In place of calculations or measurements, all entries below give a machine-learned model's estimate of what the named method would yield. Some random noise has been added.

Property: overall cluster binding energy (all species neutral, positive when more stable than the fully separated parts); system: the vacancy-centred NAl3V cluster in germanium; ML-estimated HSE06 value: about 2.7 eV.
ML-estimated HSE06 predicts the pair stabilization energy (energy saved by combining two neutral defects into a neutral complex) for one Ni atom in place of a host Si atom and a vacancy left by a missing Ge atom in adjacent positions in the SiGe, ordered as zinc blende (the real alloy is random) lattice to be 1.4 eV.
The ML-estimated HSE06 functional places the total binding energy (fully separated minus clustered, neutral charge states throughout) for the vacancy-dopant cluster BSbV in silicon at about 2.61 eV.
In ML-estimated HSE06, the interstitial binding energy (relative to the existing neutral cluster and a distant neutral interstitial, positive if bound) associated with an interstitial Ti atom added to a single C3V defect in silicon is 4.2 eV.
For silicon with Pd occupying one Si site sitting right next to the Ni_i defect, the pair stabilization energy (energy saved by combining two neutral defects into a neutral complex) at the ML-estimated HSE06 level of theory is 1.2 eV.
Question: For the Ga-on-Ge substitution paired with Ag occupying one Si site at nearest-neighbour distance in SiGe (F-43m), what is the association energy (energy released on pairing, with all species neutral) in ML-estimated HSE06? Answer: 0.2 eV.
We consider the nearest-neighbour configuration of interstitial Mo and interstitial N in Ge (Fd-3m), for which the ML-estimated HSE06 neutral binding energy (referenced to the two isolated neutral defects, positive if pairing is favoured) is 2.0 eV.
For reference, the ML-estimated HSE06 pairing energy (isolated neutral defects minus neutral pair, positive if bound) for the nearest-neighbour configuration of the Cu_i defect and a single Pd atom replacing Ge in SiGe (F-43m) is 1.7 eV.
The table lists the ML-estimated HSE06 trap binding energy (last interstitial only, all species neutral, positive if trapped) for the complex formed when an extra Nb atom between lattice sites joins a monovacancy with two As substituted in its first shell in silicon as 2.2 eV.
Our ML-estimated HSE06 estimate of the binding energy (separated minus paired, all defects neutral) for Ru on a host lattice site and the vanadium-on-Ge substitution in adjacent positions in the germanium lattice is 2.08 eV.
